Machine-learning estimates, not calculations

CdTe, interstitial Ta diffusion, charge state +5
functional: estimated r²SCAN
migration barrier: 1.62 eV

bixbyite In$_{2}$O$_{3}$, interstitial W diffusion, charge state +2
functional: ML-r²SCAN
migration barrier: 1.88 eV

alpha-Al2O3 (R-3c), Cl on O's site next to Sn on Al's site
functional: estimated HSE06
binding energy (positive if they attract) (Cl_O(+1) + Sn_Al(-1) → Cl_O–Sn_Al(0)): 0.99 eV

AlN, Sn-Ge pair (Sn$_{\mathrm{Al}}$–Ge$_{\mathrm{Al}}$)
functional: ML-estimated HSE06
binding energy (positive if they attract) (between neutral defects): 1.58 eV

A-type La$_{2}$O$_{3}$, Zr-Zn pair (Zr$_{\mathrm{La}}$–Zn$_{\mathrm{La}}$)
functional: ML-predicted HSE06
remark: shallow levels aren't counted
transition level below conduction band (+1/0): 4.53 eV

rutile GeO$_{2}$, interstitial B diffusion, charge state +1
functional: estimated HSE06
migration barrier: 1.64 eV

InGaZnO4 (P2/m), Al on In's site next to Sn on In's site, an ordered alloy
functional: estimated HSE06
binding energy (positive if they attract) (Al_In(0) + Sn_In(+1) → Al_In–Sn_In(+1)): -0.05 eV

cubic O$_{3}$Y$_{2}$ (Ia-3), Nb-F pair (Nb$_{\mathrm{Y}}$–F$_{\mathrm{O}}$)
functional: estimated HSE06
remark: shallow levels aren't counted
transition level above valence band (+1/-1): 5.01 eV

orthorhombic NiSi, diffusion of the N$_{\mathrm{Ni}}$-V$_{\mathrm{Ni}}$ complex
functional: ML-estimated r²SCAN
migration barrier: 2.18 eV

4H-CSi, Co-Sb pair (Co$_{\mathrm{i}}$–Sb$_{\mathrm{Si}}$)
functional: surrogate HSE06
remark: shallow levels aren't counted
transition level above valence band (+2/+1): 1.91 eV

InP, S-Ga pair (S$_{\mathrm{P}}$–Ga$_{\mathrm{P}}$)
functional: estimated HSE06
binding energy (positive if they attract) (Ga_P(+1) + S_P(+1) → Ga_P–S_P(+2)): -0.09 eV

monoclinic ordered Hf$_{0.5}$Zr$_{0.5}$O$_{2}$ (Pc), K-C pair (K$_{\mathrm{Hf}}$–C$_{\mathrm{O}}$), ordered alloy phase
functional: ML-estimated HSE06
remark: shallow levels aren't counted
transition level above valence band (-2/-3): 3.74 eV

AsGa, Ti-Mg pair (Ti$_{\mathrm{Ga}}$–Mg$_{\mathrm{Ga}}$)
functional: surrogate HSE06
binding energy (positive if they attract) (between neutral defects): 1.02 eV

monoclinic ZrO2 (P21/c), Al on Zr's site next to B on Zr's site
functional: surrogate HSE06
remark: shallow levels aren't counted
transition level above valence band (0/-2): 1.51 eV

GaN, Fe-Al pair (Fe$_{\mathrm{i}}$–Al$_{\mathrm{Ga}}$)
functional: estimated HSE06
remark: shallow levels aren't counted
transition level below conduction band (+3/+2): 3.07 eV

Pt, diffusion of the Lu$_{\mathrm{Pt}}$-V$_{\mathrm{Pt}}$ complex
functional: surrogate r²SCAN
migration barrier: 1.81 eV

Al, diffusion of the F$_{\mathrm{Al}}$-V$_{\mathrm{Al}}$ complex
functional: ML-predicted r²SCAN
migration barrier: 1.23 eV

Nb (Im-3m), Y migration by the vacancy mechanism, bcc, on Nb's site, paired with a vacancy of Nb
functional: estimated r²SCAN
migration barrier: 1.15 eV

zircon-type O$_{4}$SiZr, interstitial In diffusion, charge state +1
functional: surrogate r²SCAN
migration barrier: 0.17 eV

wurtzite ZnO (P63mc), Ca on Zn's site next to Na on Zn's site
functional: estimated HSE06
remark: shallow levels aren't counted
transition level above valence band (0/-1): 0.15 eV

bulk 2H-MoS$_{2}$, interstitial Ru diffusion, charge state 0
functional: estimated r²SCAN
migration barrier: 1.38 eV

α-quartz O$_{2}$Si (P3$_{2}$21), O-Zn pair (O$_{\mathrm{i}}$–Zn$_{\mathrm{Si}}$)
functional: ML-HSE06
remark: shallow levels aren't counted
transition level above valence band (-2/-4): 5.66 eV

tetragonal OSn, interstitial Mo diffusion, charge state +1
functional: estimated HSE06
migration barrier: 0.96 eV

orthorhombic N$_{2}$OSi$_{2}$, interstitial Mn diffusion, charge state +1
functional: ML-r²SCAN
migration barrier: 0.37 eV

monoclinic HfO$_{2}$, interstitial Cr diffusion, charge state +1
functional: surrogate r²SCAN
migration barrier: 2.92 eV

MgO, Sc-Ga pair (Sc$_{\mathrm{Mg}}$–Ga$_{\mathrm{Mg}}$)
functional: ML-HSE06
binding energy (positive if they attract) (Ga_Mg(-1) + Sc_Mg(+1) → Ga_Mg–Sc_Mg(0)): 0.68 eV

zinc-blende SiGe (F-43m), B on Ge's site next to P on Si's site, an ordered alloy
functional: ML-HSE06
binding energy (positive if they attract) (B_Ge(-1) + P_Si(+1) → B_Ge–P_Si(0)): 0.23 eV

Si, interstitial Fe diffusion, charge state +2
functional: surrogate r²SCAN
migration barrier: 0.75 eV

wurtzite BeO (P63mc), Ga on Be's site next to Re on Be's site
functional: surrogate HSE06
remark: shallow levels aren't counted
transition level below conduction band (+2/+1): 4.24 eV

2H-S$_{2}$W (P6$_{3}$/mmc), N-Fe pair (N$_{\mathrm{S}}$–Fe$_{\mathrm{W}}$)
functional: ML-estimated HSE06
binding energy (positive if they attract) (Fe_W(0) + N_S(0) → Fe_W–N_S(0)): 0.1 eV

tetragonal SrTiO3 (I4/mcm), Cd on Ti's site next to Fe on Sr's site
functional: ML-estimated HSE06
binding energy (positive if they attract) (Cd_Ti(-2) + Fe_Sr(-1) → Cd_Ti–Fe_Sr(-3)): -0.02 eV

GaP, Mg-F pair (Mg$_{\mathrm{Ga}}$–F$_{\mathrm{P}}$)
functional: surrogate HSE06
binding energy (positive if they attract) (F_P(+2) + Mg_Ga(-1) → F_P–Mg_Ga(+1)): 1.65 eV